{"formula": "Tm2AgB4Rh4", "sg": "Pm-3m", "xc": "ML-DFT (r2SCAN)", "tensile modulus [GPa]": 224}
{"formula": "Ni3Co9Zr3Li", "sg": "P4/mmm", "xc": "ML-DFT (r2SCAN)", "tensile modulus [GPa]": 181}
{"formula": "O2Rh4GeP3", "sg": "P-4m2", "xc": "ML-DFT (r2SCAN)", "tensile modulus [GPa]": 115}
{"formula": "Al3N4O4F15", "sg": "P63/m", "xc": "ML-r2SCAN+rVV10", "tensile modulus [GPa]": 42.7}
{"formula": "YLu3Ga6Fe12Ge2", "sg": "P-6m2", "xc": "ML-DFT (r2SCAN)", "tensile modulus [GPa]": 164}
{"formula": "Al3InAg4Te8", "sg": "P-4", "xc": "ML-r2SCAN+rVV10", "tensile modulus [GPa]": 41.1}
{"formula": "WAs3", "sg": "Im-3", "xc": "ML-r2SCAN+rVV10", "tensile modulus [GPa]": 187}
{"formula": "MoB2O6", "sg": "Pmn21", "xc": "ML-r2SCAN+U+rVV10", "tensile modulus [GPa]": 55}
{"formula": "Ba4NTe", "sg": "C2/c", "xc": "ML-DFT (r2SCAN)", "tensile modulus [GPa]": 15.1}
{"formula": "Mn3Tl2Br8", "sg": "C2/m", "xc": "ML-r2SCAN+U", "tensile modulus [GPa]": 16.8}
{"formula": "Tc2Al7Mn2La6Ge7", "sg": "P4/mmm", "xc": "ML-DFT (r2SCAN)", "tensile modulus [GPa]": 136}
{"formula": "MgPt2Ti4", "sg": "R-3m", "xc": "ML-DFT (r2SCAN)", "tensile modulus [GPa]": 142}
{"formula": "TaTi3Se4", "sg": "C2221", "xc": "ML-DFT (r2SCAN)", "tensile modulus [GPa]": 165}
{"formula": "In3Al5Sb8", "sg": "C2", "xc": "ML-r2SCAN+rVV10", "tensile modulus [GPa]": 71}
{"formula": "Ni10Sc5Sb5As2", "sg": "I4/mmm", "xc": "ML-DFT (r2SCAN)", "tensile modulus [GPa]": 136}
{"formula": "PtRb2Cs2C2I2", "sg": "C2/m", "xc": "ML-r2SCAN+rVV10", "tensile modulus [GPa]": 21.6}
{"formula": "Nb3Zr2Hf", "sg": "P4/mmm", "xc": "ML-DFT (r2SCAN)", "tensile modulus [GPa]": 72}
{"formula": "ZnLaAsO", "sg": "P21/c", "xc": "ML-DFT (r2SCAN)", "tensile modulus [GPa]": 103}
{"formula": "CaPd3Si2", "sg": "Cmmm", "xc": "ML-DFT (r2SCAN)", "tensile modulus [GPa]": 131}
{"formula": "Ti2GaCo8Sn11", "sg": "Imma", "xc": "ML-DFT (r2SCAN)", "tensile modulus [GPa]": 161}
{"formula": "RhPt3RuPdBi2", "sg": "P1", "xc": "ML-DFT (r2SCAN)", "tensile modulus [GPa]": 122}
{"formula": "PdCeP", "sg": "P63/mmc", "xc": "ML-DFT (r2SCAN)", "tensile modulus [GPa]": 129}
{"formula": "CrW3(AsO4)6", "sg": "P1", "xc": "ML-r2SCAN+U", "tensile modulus [GPa]": 92}
{"formula": "AuGe15S8Se8", "sg": "P1", "xc": "ML-DFT (r2SCAN)", "tensile modulus [GPa]": 34.8}